Approximate values from a learned model for known or invented materials (not calculations)

| Compound | Space group | Method | Remark | Result |
|---|---|---|---|---|
| Ga2Ba2Se5 | #15 | ML-r²SCAN+rVV10 | without LO-TO splitting | top optical phonon 291 cm-1 |
| monolayer InSe on Os(10-10) | - | ML-r²SCAN+rVV10 with HSE06 band edges | this method failed a lab check | electron barrier 1.02 eV |
| Pd(001) on NaF(110) (rock salt structure) | - | ML-r²SCAN+rVV10 with HSE06 band edges | - | electron barrier 4.05 eV |
| stack of two SnBi2Se4 monolayers | - | ML-r²SCAN+rVV10 | this method failed a lab check | work of separation 0.297 J/m² |